Y₆BiAs₂S₃ in No. 12 by ML-DFT-r2SCAN → bulk elastic modulus 82 GPa
MgSiF₆ in No. 149 by ML-DFT-r2SCAN → bulk elastic modulus 68 GPa
Hf₈Ti₄Te₄Rh₅₁S₈ in No. 8 by ML-DFT-r2SCAN → bulk elastic modulus 139 GPa
BaBi₄Ti₂Si₂Se₁₅ in No. 36 by ML-DFT-r2SCAN → bulk elastic modulus 28.2 GPa
La₂CeCoBC in No. 156 by ML-r2SCAN+rVV10 → bulk elastic modulus 50.5 GPa
Al₂Zn₉GaN₉ in No. 160 by ML-DFT (LDA) → bulk elastic modulus 177 GPa
NbCoIr in Imma by ML-DFT-r2SCAN → bulk elastic modulus 246 GPa
RaCoOsO6 in P312 by ML-r2SCAN+U → bulk elastic modulus 98 GPa
K₄La₃YS₈ in No. 166 by ML-r2SCAN+rVV10 → bulk elastic modulus 44.2 GPa
Nb₈InSb in No. 166 by ML-DFT-r2SCAN → bulk elastic modulus 166 GPa
Sc5TeO4 in R-3m by ML-DFT-PBEsol → bulk elastic modulus 150 GPa
Ag2Be13Te14 in R3m by ML-r2SCAN+rVV10 → bulk elastic modulus 61 GPa